Estimates, from a fitted model

Each compound, then its ML-estimated thermal conductivity κ [W m⁻¹ K⁻¹]
Bi1.176Sb0.024Sr2.7IrO7.35 = 1.57
HfNa5Sb3 = 1.20
Cd0.5Hg0.5Te = 1.27
Bi2Cd2Yb = 1.95
Sb5Te10Ti = 0.81
Nd0.01Tm0.99AlO4 = 4.16
TaPb2AsS3 = 1.00
TaNiSb = 8.0
Cs5GeN3 = 0.85
CdP = 2.34
CsLi5Te3 (P4_2/mnm, No. 136) = 1.56
Cu8SnTe6 = 1.09
As2K2Sn = 1.27
Rb3TaS4 = 0.94
Cd0.96Hg0.04Te = 2.63
BrHgPS3 = 0.66
AsCdSe3 = 0.91
Er5Gd3O12 = 4.27
Ca3PSb = 2.03
Zr0.18Ti0.82CoSb = 13.6
GdHO7Se2 = 1.81
Mn0.582Fe0.02Co0.388Ni0.005CO3 = 4.30
GeSn3Sr8 = 0.65
CaCd(SiO3)2 = 4.31